Estimates, from a fitted model

Columns: ML-estimated volume per atom [Å³]; ML-estimated formation enthalpy [eV/at.]
FeI6U is 37.9 -0.82
MgThSi is 23.5 -0.58
ThFe4O8 is 11.81 -2.24
PuAl0.6Sn2.4 is 24.5 -0.46
URbGeO7 is 17.72 -2.34
Li2Th3Si3 is 22.6 -0.64
ThP2 is 21.5 -1.24
Cs2UPd2.1Pt0.9Se6 is 28.6 -0.98
UY is 27.4 0.02
ULiRbO4 is 15.62 -2.91
ThVN2 (Pnma) is 12.92 -1.55
CrThPr is 26.2 0.02
Np0.95V0.05IO5 is 16.26 -1.91
Zn2Ra3Rb2F12 is 17.57 -3.42
PuCs2F6 is 20.3 -3.55
NaNpSb5O12F is 15.63 -1.93
U2Mo0.2W0.8O8 is 15.34 -2.96
Fe4ThSb12 is 22.3 -0.22
UPbW2O8 (P21/c) is 13.93 -2.43